## Co₂₇As₂₅N₂ (space group P1, No. 1)
ML-HSE06 results
estimated band gap with spin-orbit coupling: 0.02 eV